| formula | space group | functional | mean imaginary dielectric constant ε₂ due to interband transitions at wavelengths of 800 to 2500 nm |
|---|---|---|---|
| Y3Rh2Si4 | #174 | ML-DFT-r2SCAN | 29.7 |
| AlIr2Ge | #123 | ML-DFT-r2SCAN | 17.5 |
| Nb3Co9Si2Ge3 | #123 | ML-DFT-r2SCAN | 26.3 |
| Sc4CoAu | #124 | ML-DFT-r2SCAN | 41.3 |
| MgSrPd4Ge2 | P-6m2 | ML-DFT-r2SCAN | 14.6 |
| Ca5Zn2Al | #140 | ML-DFT-r2SCAN | 36.5 |
| Sc3Li2Si2 | C2/c | ML-DFT-r2SCAN | 23.7 |
| ScTi2GaPd12Pt2 | #8 | ML-DFT-r2SCAN | 47.2 |
| Ba2Pd12Ge7 | #174 | ML-DFT-r2SCAN | 44.2 |
| La6Zn23Te | #225 | ML-DFT-r2SCAN | 50.0 |
| CaAg6Ge2 | #123 | ML-DFT-r2SCAN | 31.0 |
| Y2CoNi5Pt | P3m1 | ML-DFT-r2SCAN | 51.9 |
| Ca3FeC4 | C2/m | ML-DFT-r2SCAN | 9.7 |
| Yb3Y3In2Ga18Sn9 | #63 | ML-DFT-r2SCAN | 76.5 |
| Sc4Sb3Se | #65 | ML-DFT-r2SCAN | 8.6 |
| La3ScAs4 | #156 | ML-DFT-r2SCAN | 9.7 |